Machine-learning estimates, not calculations

At the ML-DFT-HSE06 level, Mn on Zr's site next to a vacancy of Si in ZrSiO4 in I41/amd (remark: shallow levels aren't counted) shows a trap level E<sub>t</sub> − E<sub>v</sub> (-5/-6) of 4.84 eV. According to ML-estimated DFT-HSE06, Sn substituting for Si paired with interstitial Fe in alpha-quartz O<sub>2</sub>Si (remark: shallow levels aren't counted) has a trap level E<sub>t</sub> − E<sub>v</sub> (+2/+1) of 1.43 eV.